Machine-learning estimates, not calculations

Y3Al5O12 (Ia-3d), W migration by the interstitial mechanism, garnet, charge +6 | estimated r2SCAN | migration barrier 1.99 eV
wurtzite aluminum nitride (P6₃mc), vacancy–tungsten complex (Vac_Al–W_Al) | ML-HSE06 | binding energy (positive if they attract) (W_Al(+3) + v_Al(0) → W_Al–v_Al(+3)) 0.52 eV